Learned estimates of DFT results for known or invented materials (not simulated directly)

[ML-DFT-r2SCAN] triclinic In₂₇NP₂₆ [P-1]: electron band mass = 0.090 m_e
[ML-r²SCAN+rVV10 with HSE06 band edges] CuAu(101) on Si3N4(10−10) (β-silicon nitride structure): ΦBn = 3.92 eV
[ML-r²SCAN+rVV10] amorphous Si85Mo10C5 oxide (remark: a learned potential made the glass): formation energy E_f = -2.87 eV atom⁻¹
[ML-r²SCAN with HSE06 band edges] CaMg2WO6 [R3], Li on Ca's site (remark: further charges may be stable): (0/-) acceptor level above the valence band = 1.34 eV
[ML-r²SCAN+rVV10] orthorhombic Hf₂MgN₃ [Pnma], (111) face: specific surface energy = 2.10 J/m2
[an ML model of the study of a defect (r²SCAN+rVV10, against HSE06's band edges, with one trapped carrier's self-interaction removed)] orthorhombic AgIMgSe [Pca2₁], Ru_Mg (remark: further charges may be stable): ΔHf of the defect at EF = E_VBM + Eg/2 in its most favorable growth limit = 2.17 eV
[ML-DFT-r2SCAN] monoclinic ordered Rb₀.₅Li₀.₅GaH₄ [C2/c]: hole effective mass = 2.59 m_e
[an ML model of a learned potential] amorphous Ti₀.₄₅La₀.₃₂Si₀.₂₃Ox: ρ = 4.66 g/cc
[ML-DFT-r2SCAN] Ba2CuCe2P3 [P63/mmc]: bulk modulus K = 50.5 GPa
[ML-DFT-r2SCAN] Sc2Al4C5 [R-3m]: bulk modulus K = 170 GPa
[ML-DFT-r2SCAN] α-FeSi₂/BP(110): specific interfacial energy = 2.00 J/m2
[ML-r²SCAN+rVV10 with HSE06 band edges] NdOBr(001) [P4/nmm]/BaHfN₂(001) [P4/nmm] heterostructure (remark: 4f levels left out): VBM of NdOBr relative to BaHfN₂ = -4.45 eV